Output of a DFT surrogate for possibly hypothetical materials:

Formula & Symmetry & Case & Functional & Remark & Result \\
\hline
barium bismuth oxide BaBi$_2$O$_6$ & #162 & Pb substituting for Bi & ML-HSE06 & further charges may be stable & acceptor level (-/0) above E$_v$ 1.32 eV \\
strontium platinum oxide Sr$_2$PtO$_4$ & #139 & - & ML-GW (G0W0 from HSE06) & - & estimated band gap E$_g$ 1.74 eV \\
H$_4$Pb$_2$C$_9$ICl$_3$O$_3$ & #2 & temperature: 300 & ML-r²SCAN & - & direction-averaged phonon thermal conductivity of the isotopically pure crystal at room temperature from the Boltzmann transport equation with r2SCAN 0.86 W/(m K) \\
Hg$_5$O$_4$Br$_2$(110) & #72 & from the bulk band edges & ML-HSE06 & - & ionization potential (IP) 6.91 eV \\
C$_7$H$_9$CuMo$_3$N$_5$O$_{10}$ & #11 & - & ML-r2SCAN+rVV10 & - & effective mass of electrons 13.4 m₀ \\
a-Ac$_{0.6}$Sc$_{0.4}$O$_{1.5}$/4H-SiC gate stack & - & - & ML-r2SCAN with hybrid band edges & a learned potential made the glass; this method failed a lab check & conduction band offset (Ac$_{0.6}$Sc$_{0.4}$O$_{1.5}$ relative to 4H-SiC) 0.16 eV \\
amorphous Sb42Ta36La22 oxide & - & - & ML-r²SCAN & a learned potential made the glass & estimated energy gap including band tails 3.38 eV \\
amorphous silicon calcium oxynitride (Ca/(Si+Ca) = 0.23, N/(N+O) = 0.43) & - & - & ML-r2SCAN+rVV10 & a learned potential made the glass & Young's modulus of elasticity 119 GPa \\
a-SiO$_2$/a-HfO$_2$ heterostructure with a ternary oxide interlayer of 50 cation% Ga and 50 cation% Tc & - & - & ML-r²SCAN & a learned potential made the glass; this method failed a lab check; the HfO2 is largely crystalline & threshold voltage shift ΔV$_{th}$ -0.064 V \\
cesium sodium lithium antimonide CsNaLiSb & #31 & (011)-oriented surface & ML-r2SCAN+rVV10 & - & surface energy γ 0.34 J m-2 \\
intermetallic Zr$_6$TiIn$_5$ & #10 & neutral missing Ti atom, Ti-rich regime & ML-r²SCAN & - & formation energy E$_f$ 1.47 eV \\
barium actinium titanium selenide BaAc$_2$Ti$_2$Se$_8$ & #2 & (01-1)-oriented surface & ML-r²SCAN & - & surface energy γ 0.35 J m-2 \\
Fr2K2Ti2RhF13 & R3m & - & ML-r²SCAN & - & m$_h$* 37 m₀ \\
Zr$_5$AgSe$_5$O$_2$(010) & #15 & - & ML-r²SCAN & - & surface energy γ 0.68 J m-2 \\
Cr3S4-type Co$_3$Se$_4$(001) & - & - & ML-r²SCAN & - & WF 5.35 eV \\
SrS$_3$(SiO$_3$)$_4$ & #14 & - & ML-r²SCAN & - & effective mass of electrons 4.4 m₀ \\
amorphous Ga0.9Ge0.1O1.05N0.26 on GaN & - & - & ML-r2SCAN with hybrid band edges & a learned potential made the glass; this method failed a lab check & conduction band offset (Ga$_{0.9}$Ge$_{0.1}$O$_{1.05}$N$_{0.26}$ relative to GaN) 0.22 eV \\
CsKSiTe$_2$S(001) & #2 & from the bulk band edges & ML-HSE06 & - & ionization potential (IP) 4.60 eV \\
baryte-type BaSO$_4$(100) with a Re(0001) overlayer & - & - & ML-r2SCAN+rVV10 with HSE06 band edges & - & n-type barrier height 3.21 eV \\
KU$_2$P$_3$O$_{14}$ & #60 & vanadium substituting for U, under the most favorable growth conditions for the defect & ML-r2SCAN with HSE06 band edges & further charges may be stable & defect formation energy with E$_F$ halfway between the VBM and CBM 1.96 eV \\
Ca3YPt4 & Im-3m & - & ML-r²SCAN & - & modulus of rigidity 33.5 GPa \\
Mn5FeSnTe8S & P4/mmm & - & ML-r²SCAN & - & bulk modulus 42.7 GPa \\
Ra$_2$MgZn$_3$Mo$_7$O$_{27}$ & #225 & - & ML-r²SCAN & - & clamped-ion permittivity ε$_∞$ computed with the r2SCAN functional 3.44 \\
Y$_6$BeGa$_2$B$_2$Se$_{16}$ & #2 & - & ML-r²SCAN & - & clamped-ion permittivity ε$_∞$ computed with the r2SCAN functional 7.20 \\
magnesium beryllium telluride MgBeTe$_2$ & #115 & - & ML-HSEsol & - & low-frequency dielectric constant 7.9 \\
cesium cerium selenide CsCeSe$_2$ & #194 & - & ML-r2SCAN+rVV10 & - & m$_h$* 35 m₀ \\
GaSb$_{0.125}$As$_{0.875}$/AlP$_{0.1875}$As$_{0.8125}$ on a (001) In$_{0.3125}$Ga$_{0.6875}$P substrate & - & - & ML-HSE06+SOC & this method failed a lab check & valence band offset ΔE$_v$ (positive if lower in AlAs$_{0.8125}$P$_{0.1875}$) 0.94 eV \\
Mg$_{0.25}$Cd$_{0.75}$Se/In$_{0.3125}$Al$_{0.6875}$As$_{0.375}$Sb$_{0.625}$ on a (001) GaAs$_{0.125}$Sb$_{0.875}$ substrate & - & - & ML-HSE06+SOC & this method failed a lab check & conduction band offset ΔE$_c$ (positive if lower in Cd$_{0.75}$Mg$_{0.25}$Se) 0.84 eV \\
crystalline Nb3TiN4 on amorphous Al2O3 & - & - & ML-r²SCAN & a learned potential made the glass & unrelaxed interfacial separation energy per unit area 1.22 J m-2 \\
gold aluminum silicide AuAlSi$_2$ & #12 & (001)-oriented surface & ML-r²SCAN & - & WF 4.68 eV \\
a-Ga$_{0.57}$Zn$_{0.35}$Hf$_{0.08}$O$_{1.365}$ & - & - & ML-r²SCAN & a learned potential made the glass & static dielectric constant ε$_0$ 12.6 \\
Ba$_2$Ni$_3$Ge$_6$Pd$_6$Au$_4$ & #200 & - & ML-r²SCAN & - & modulus of rigidity 32.9 GPa \\